Output of a DFT surrogate for real and hypothetical materials.

monoclinic InSO4·2H2O (P21/c, No. 14), at 300 K
functional: ML-r2SCAN meta-GGA
lattice thermal conductivity κl in the absence of isotopic disorder: 1.4 W/(m·K)

orthorhombic BaCdS2 (Pnma, No. 62), at 300 K
functional: ML-r2SCAN meta-GGA
lattice thermal conductivity κl in the absence of isotopic disorder: 1.1 W/(m·K)

trigonal RbCaScBr6 (P-31c, No. 163), temperature: 300
functional: ML-r2SCAN meta-GGA
isotropic average of the lattice thermal conductivity tensor at 300 K without isotopic disorder (phonon Boltzmann equation, r2SCAN meta-GGA): 0.4 W/(m·K)

orthorhombic Ba2ZnBiSb (Cmc21, No. 36), at 300 K
functional: ML-r²SCAN+rVV10
lattice thermal conductivity κl in the absence of isotopic disorder: 1.1 W/(m·K)